Rough figures, taken from calculations and perturbed at random.

Approximate HSE06 | a missing Al atom next to H in an interstitial position in sapphire (aluminium oxide) (remark: the host may rearrange around v_Al–H_i(+2); the host may rearrange around v_Al–H_i(+1)) | trap depth Ec − Et (2+/+) | about 7.80 eV
For the trap depth Ec − Et (0/-) of a S dopant on an O site next to a Sn dopant on a Si site in α-quartz silicon(IV) oxide (#154) (remark: the host may rearrange around S_O–Sn_Si(-1)), approximate HSE06 yields about 1.80 eV.
Modelling a La dopant on a Hf site next to a Mg dopant on a Hf site in monoclinic hafnium dioxide (remark: the host may rearrange around La_Hf–Mg_Hf(-1)) with approximate HSE06, one finds that the trap depth Ec − Et (-/3-) is 4.7 eV.
In approximate HSE06, the trap depth Ec − Et (2+/+) associated with a N dopant on an O site next to a Sr dopant on a La site in hexagonal lanthanum(III) oxide (#164) (remark: the host may rearrange around N_O–Sr_La(+2); the host may rearrange around N_O–Sr_La(+1)) is about 3.85 eV.
Evaluating the trap depth Ec − Et (4+/3+) for a B dopant on a Ga site next to a C dopant on a N site in GaN (gallium mononitride) (remark: B_Ga–C_N(+4) has rearranged away from the named sites; B_Ga–C_N(+3) has rearranged away from the named sites) with approximate HSE06 gives 3.19 eV.
Checked the approximate HSE06 trap depth Ec − Et (2-/3-) for a N dopant on a P site next to a missing Ga atom in GaP (gallium monophosphide) (remark: N_P–v_Ga can rearrange into a lower defect) and got about 0.56 eV.
With approximate HSE06, the trap depth Ec − Et (2-/3-) for a missing Sn atom next to H in an interstitial position in rutile tin(IV) oxide (remark: v_Sn–H_i can rearrange into a lower defect) is about 0.62 eV.
Within approximate HSE06, the trap depth Ec − Et (3+/2+) for interstitial N in AlN (aluminium nitride) comes to about 5.4 eV.
When B on Si's site next to S on C's site in 4H-SiC (P63mc) is treated with approximate HSE06, the trap depth Ec − Et (+/0) is 0.32 eV.
If approximate HSE06 is used for Zn at a substitutional site next to Zn at a substitutional site in Si (elemental silicon), the resulting trap depth Ec − Et (-/2-) is about 0.59 eV.
Result for a N dopant on a S site next to an O dopant on a S site in molybdenite (molybdenum(IV) sulfide) (#194) (remark: N_S–O_S(0) has its parts in two layers), approximate HSE06 level, trap depth Ec − Et (0/-): about 0.91 eV.
